Machine-learning estimates for possibly hypothetical materials.

According to ML-r2SCAN and r2SCAN+rVV10, CsMgAs [P4/nmm] has a R (below E$_{g}$) of 0.183.
According to ML-r2SCAN and r2SCAN+rVV10, CdInAsS [Ccce] has a R (below E$_{g}$) of 0.243.
According to ML-r2SCAN and r2SCAN+rVV10, Bi$_{2}$HgS$_{4}$ [C2/m] has a R (below E$_{g}$) of 0.264.
According to ML-hybrid DFT (HSE06), WTeO6 [P21/c] has a R (below E$_{g}$) of 0.140.